ML estimates for real and hypothetical materials (not first-principles results):

(001)-oriented orthorhombic LaSn₂ surface (space group #63) by ML-r²SCAN => work function 3.6 eV
Zr3AlO (space group Cmcm), (130) surface by ML-r²SCAN+rVV10 => work function 3.8 eV